Estimates for ideal, clean interfaces

{"formula": "VN(100)/Mo(111) junction", "xc": "ML-r2SCAN+rVV10", "work of separation [J/m²]": 3}
{"formula": "TiSi2(001) [Fddd]/Rb2S(111) junction", "xc": "ML-r2SCAN+rVV10", "remark": "this method failed a lab check: work of separation", "work of separation [J/m²]": 0.4}
{"formula": "Ni3Si(100)/NbSb2(10-1) junction", "xc": "ML-r2SCAN+rVV10", "work of separation [J/m²]": 2.7}
{"formula": "Y(0001) bonded to Ca-ended CaZrO3(010) (orthorhombic perovskite structure)", "xc": "ML-r2SCAN+rVV10", "remark": "this method failed a lab check: a work of adhesion's change between two substrates", "work of separation [J/m²]": 1.6}
{"formula": "Sr3Ti2O7(001)/Si(110) junction", "xc": "ML-r2SCAN+rVV10", "work of separation [J/m²]": 1.3}
{"formula": "Si(110)/K3AuO(110) junction", "xc": "ML-r2SCAN+rVV10", "work of separation [J/m²]": 0.8}
{"formula": "TmNiSb(110)/ScPdSb(110) junction", "xc": "ML-r2SCAN+rVV10", "work of separation [J/m²]": 3}
{"formula": "ZrTe5(010)/TiAl3(101) junction", "xc": "ML-r2SCAN+rVV10", "work of separation [J/m²]": 1.2}
{"formula": "NiSi2(111)/BaMg2As2(0001) junction", "xc": "ML-r2SCAN+rVV10", "remark": "this method failed a lab check: work of separation", "work of separation [J/m²]": 1}
{"formula": "Ir(111)/Sc3InN(111) junction", "xc": "ML-r2SCAN+rVV10", "work of separation [J/m²]": 5.1}
{"formula": "NiFe2O4(100) [spinel (110)]/cubic CdSe(110) junction", "xc": "ML-r2SCAN+rVV10", "work of separation [J/m²]": 1.2}
{"formula": "R-3c Ni3C(10-14) on P6/mmm LaZn5(11-21)", "xc": "ML-r2SCAN+rVV10", "work of separation [J/m²]": 3.6}
{"formula": "Cu(100)/Ba5Sb4(100) junction", "xc": "ML-r2SCAN+rVV10", "remark": "this method failed a lab check: work of separation", "work of separation [J/m²]": 1.6}
{"formula": "Nb5B6(010)/NiSi2(110) junction", "xc": "ML-r2SCAN+rVV10", "work of separation [J/m²]": 4}
{"formula": "Al3Sc(111) bonded to WSi2(110) (molybdenum disilicide structure)", "xc": "ML-r2SCAN+rVV10", "remark": "this method has passed no lab check, and failed one on pairs that react", "work of separation [J/m²]": 3}
{"formula": "LiTl(110)/ZrAl3(001) junction", "xc": "ML-r2SCAN+rVV10", "work of separation [J/m²]": 1.5}
{"formula": "Pt2Ge3(100)/AlN(0001)A junction", "xc": "ML-r2SCAN+rVV10", "remark": "this method failed a lab check: work of separation", "work of separation [J/m²]": 2.8}
{"formula": "Ce(111) bonded to TiO2(001) (anatase structure)", "xc": "ML-r2SCAN+rVV10", "remark": "this method failed a lab check: a work of adhesion's change between two substrates", "work of separation [J/m²]": 2.4}
{"formula": "Pd(110)/Nb5Se4(110) junction", "xc": "ML-r2SCAN+rVV10", "work of separation [J/m²]": 2.4}
{"formula": "LiPd(10-11)/PbO(100) junction", "xc": "ML-r2SCAN+rVV10", "remark": "this method failed a lab check: work of separation", "work of separation [J/m²]": 0.9}
{"formula": "In(110)/LaPt2(110) junction", "xc": "ML-r2SCAN+rVV10", "work of separation [J/m²]": 2.2}
{"formula": "HfIr3(100)/LiCoO2(10-14) junction", "xc": "ML-r2SCAN+rVV10", "remark": "this method failed a lab check: work of separation", "work of separation [J/m²]": 3.6}
{"formula": "Ag(111)/ZnTiO3(0001) junction", "xc": "ML-r2SCAN+rVV10", "remark": "this method failed a lab check: work of separation", "work of separation [J/m²]": 1.1}
{"formula": "NdTe(100)/CuGaS2(110) junction", "xc": "ML-r2SCAN+rVV10", "remark": "this method failed a lab check: work of separation", "work of separation [J/m²]": 1}
{"formula": "SrZn2As2(10-11)/CaMg2As2(10-11) junction", "xc": "ML-r2SCAN+rVV10", "work of separation [J/m²]": 1.3}
{"formula": "CoPt(100)/Ba2SnO4(001) junction", "xc": "ML-r2SCAN+rVV10", "remark": "this method failed a lab check: work of separation", "work of separation [J/m²]": 0.8}
{"formula": "R-3m RbTbSe2(0001) on F-43m InP(111)A", "xc": "ML-r2SCAN+rVV10", "work of separation [J/m²]": 0.3}
{"formula": "Pm-3m ErMg(100) on Pnma La2TiO5(001)", "xc": "ML-r2SCAN+rVV10", "remark": "this method failed a lab check: work of separation", "work of separation [J/m²]": 2.4}
{"formula": "Fm-3m Co2MnSi(111) on Fm-3m Fe3Al(111)", "xc": "ML-r2SCAN+rVV10", "work of separation [J/m²]": 6.2}
{"formula": "rhombohedral Al2O3(0001)/BeO2H2(101) junction", "xc": "ML-r2SCAN+rVV10", "work of separation [J/m²]": 1}
{"formula": "NiSi(011)/Lu(10-10) junction", "xc": "ML-r2SCAN+rVV10", "work of separation [J/m²]": 3.8}
{"formula": "NbIr(100)/Ge(100) junction", "xc": "ML-r2SCAN+rVV10", "remark": "this method failed a lab check: work of separation", "work of separation [J/m²]": 3.3}